Within ML-r2SCAN+U, BaMn2F6 (space group P-31m) is found to have an elastic constant (C12) of 58 GPa.
Within ML-r2SCAN meta-GGA, Bi1 Ga1 Ir2 Pt2 (space group I4̄2d, no. 122) is found to have an elastic constant (C12) of 163 GPa.
S3 Sc6 Si2 U1 (space group Pmmn, no. 59) was studied in ML-r2SCAN meta-GGA, where its elastic constant (C12) equals 48 GPa.
Within ML-r2SCAN meta-GGA, LaMnRuP2 (space group I-4m2) is found to have an elastic constant (C12) of 76 GPa.
SrPd2Zn2 (space group I4/mmm) was studied in ML-r2SCAN meta-GGA, where its elastic constant (C12) equals 48 GPa.
Within ML-r2SCAN meta-GGA, Hf7Mg3Ir3Os (space group P-6m2) is found to have an elastic constant (C12) of 113 GPa.
Within ML-r2SCAN meta-GGA, H3 Sc2 Si2 (space group Pbam, no. 55) is found to have an elastic constant (C12) of 46 GPa.
Sc4 Se2 Si1 (space group Cmcm, no. 63) was studied in ML-r2SCAN meta-GGA, where its elastic constant (C12) equals 64 GPa.